Compound & Space group & System & Theory & Remark & Result \\
\hline
tetragonal hafnium digermanide & I4/mmm, tetragonal & interchange of one Ge atom and one Hf atom, charge: 0 & ML-r²SCAN & - & energy to exchange two nearby atoms 3.04 eV \\
monoclinic Sc3La2O7(001) & C2/m, monoclinic & - & ML-r²SCAN & - & surface energy 1.22 J/m² \\
rhombohedral PtZn7O12 & R-3, rhombohedral & - & ML-r²SCAN & - & resistivity at 300 K 77 μΩ cm \\
amorphous Si65Al20La15 oxynitride with 22% N & - & - & ML-r²SCAN & a learned potential made the glass & formation energy -2.62 eV/atom \\
monoclinic C14H18N2O5Zn & C2/c, monoclinic & interstitial Zn diffusion, ion charge: 2, path: the easiest & ML-HSE06 on a learned potential's paths & - & migration barrier 0.71 eV \\
interface of ZnCdSe (31.25% Zn) with GaAsSb (50% Sb) on InP(001) & - & - & ML-HSE06+SOC & this method failed a lab check & electron barrier from the first layer into the second 0.37 eV \\
SrAl2O4 & Fd-3m & - & ML-r²SCAN & - & electronic permittivity by r2SCAN 3.22 \\
amorphous Si55B33Al9Zr3 oxynitride with 40% N & - & - & ML-r2SCAN+rVV10 & a learned potential made the glass & Young's modulus 112 GPa \\
tetragonal BaMoO4(101) with a Mn5Si3-type Ti5Si3(0001) overlayer & - & - & ML-r2SCAN+rVV10 with HSE06 band edges & this method failed a lab check & electron barrier 0.40 eV \\
tetragonal Pt4MoMn & P4/mmm, tetragonal & - & ML-r²SCAN & - & predicted band gap 0.00 eV \\
CuPd(110)/SrO(110) (rock salt type) & - & - & ML-r2SCAN+rVV10 & this method failed a lab check & work of separation 1.53 J/m² \\
crystalline NiRh on amorphous SiO2 & - & - & ML-r²SCAN & a learned potential made the glass & unrelaxed work of separation 0.63 J/m² \\